Neural-network predictions for possibly hypothetical materials (not first-principles results).

ML-r2SCAN+rVV10 gives amorphous Fe82Al10La8 oxynitride with 26% N (remark: a learned potential made the glass) a Young's modulus E of 109 GPa.
ML-r2SCAN+rVV10 predicts that a-Sr0.61Ba0.31Si0.04B0.04Ox (remark: a learned potential made the glass) has a Young's modulus E of 44.9 GPa.